Surrogate-model predictions for possibly hypothetical materials

compound; space group; method; predicted VBM–CBM gap [eV]
KYbS2; R-3m; ML-HSE06 hybrid DFT; 2.30
CaY2Te4; Cmme; ML-GW (G0W0 from r2SCAN); 1.62
Ga2Na2SSe3; C2; ML-DD-RSH-CAM with spin-orbit coupling; 3.87
As3Ca5O14; P6_3/m; ML-HSE06 hybrid DFT; 1.89
Ta4FeCoSe3O8; P2/m; ML-HSE06 hybrid DFT; 0.78
BCsPbSe3; P2/c; ML-HSE06 hybrid DFT; 2.34
AgAlCd2Se4; I-42m; ML-DD-r2SCANH with spin-orbit coupling; 2.18
Au20Mg2Ni3S15; P2/c; ML-HSE06 hybrid DFT; 1.23
AgI5Na4; I-4; ML-HSE06 with spin-orbit coupling; 4.05
FrPbVSe4; P212121; ML-HSE06 hybrid DFT; 2.11
InK5S4; Pbca; ML-HSE06 hybrid DFT; 3.26
Ta2V3PO10F10; P-1; ML-HSE06 hybrid DFT; 3.67